Rough figures, taken from calculations and perturbed at random

* YOF (space group R-3m), interstitial Ti diffusion, rhombohedral, charge +2, unpaired electrons: 2: approximate r2SCAN (remark: 1 of the search's elastic bands or relaxations gave no result, which could hide a lower path; r2SCAN's barrier changed by +0.44 eV from the smaller supercell to the larger, so it may not be converged in the cell's size; In r2SCAN the search met a form with two or more host atoms on other elements' sites, 3.8 eV under the path's top) rate-limiting migration barrier (within the (0 0 1) plane) 4.19 eV
* zircon, ZrSiO4, interstitial In [+1]: approximate r2SCAN migration enthalpy (along [0 0 1]) 0.1 eV
* zinc-blende GaP, As interstitial in charge state -1: approximate HSE06 migration enthalpy (in all three dimensions) 1.06 eV
* wurtzite BeO, interstitially diffusing Ga in the +1 charge state: approximate r2SCAN energy barrier for diffusion (excluding formation) (within the (0 0 1) plane) 1.94 eV
* AlAs (space group F-43m), W interstitial with charge 0, zinc-blende: approximate r2SCAN (remark: At the highest saddle the closed shell isn't the lowest electronic state; If the spin changes on the way, to 2 unpaired electrons, the barrier in r2SCAN could be as low as 2.65 eV) kinetic barrier to long-range diffusion (in all three dimensions) 2.94 eV
* SnO2 (space group P42/mnm), Hf on the Sn site paired with a Sn vacancy with charge -4, rutile: approximate r2SCAN (remark: r2SCAN's barrier changed by -0.36 eV from the smaller supercell to the larger, so it may not be converged in the cell's size) rate-limiting migration barrier (along [0 0 1]) 3.59 eV
* β-Si3N4, Zn_i carrying total charge +2: approximate r2SCAN (remark: The lowest form's or the saddle's largest moves, in the smaller cell and then in HSE06, add up to over 0.8 Å, so HSE06's value is less sure) long-range migration barrier (along [0 0 1]) 0.3 eV
* GeO2 (space group P42/mnm), indium migration by the interstitial mechanism, rutile, charge +3: approximate r2SCAN (remark: In r2SCAN a form with the displaced host atom further from the guest, or the host further rearranged, lies up to 0.5 eV below the lowest compact form) diffusion barrier (along [0 0 1]) 0.58 eV
* zinc-blende ZnS, +3 state of Cl_S + V_S complex: approximate r2SCAN (remark: The guest and the vacancy have formal charges of one sign, so they may repel, and be kept together only by the definition) kinetic barrier to long-range diffusion (in all three dimensions) 1.75 eV
* Ge, +1 state of the In interstitial, diamond-cubic: approximate HSE06 migration energy (in all three dimensions) 1.07 eV
* TiO2 (space group I41/amd), interstitial F atoms [-1], anatase: approximate r2SCAN activation energy for migration (in all three dimensions) 0.26 eV
* Ir, Cu_Ir bound to a nearest-neighbour Ir vacancy, fcc: approximate r2SCAN energy barrier for diffusion (excluding formation) (in all three dimensions) 1.96 eV
* zinc-blende GaAs, Sn atom at an interstitial site, q = +2: approximate r2SCAN migration energy (in all three dimensions) 1.22 eV
* ZnSe (space group F-43m), Cu(Zn) diffusing via V(Zn) carrying total charge -2, zinc-blende, unpaired electrons: 1: approximate r2SCAN long-range migration barrier (in all three dimensions) 0.98 eV
* 4H-SiC, +3 state of mobile interstitial As: approximate HSE06 long-range migration barrier (within the (0 0 1) plane) 2.78 eV
* LiTaO3, +1 state of mobile interstitial Cu, rhombohedral: approximate r2SCAN energy barrier for diffusion (excluding formation) (within the (0 0 1) plane) 0.81 eV